Values estimated by a neural network for materials that may not exist (not first-principles results):

We ran ML-r²SCAN+rVV10 on AgCuLiPSe₄ (R3m) and found that its CBM effective mass is 0.33 mₑ.

We ran ML-r2SCAN on InLuN₂ (R3̄m) and found that its CBM effective mass is 0.241 mₑ.

We ran ML-r2SCAN on a dilute Sr solute in Nb (Im-3m) and found that its enthalpy of dissolution of the solute from its elemental form is 3.37 eV.

We ran an ML model of a dielectric-dependent hybrid + spin-orbit coupling on PbTiO₃/AgSbO₃, strained to LaGaO₃ (001) (remark: this method failed a lab check) and found that its conduction band step from the first layer to the second layer is -1.92 eV.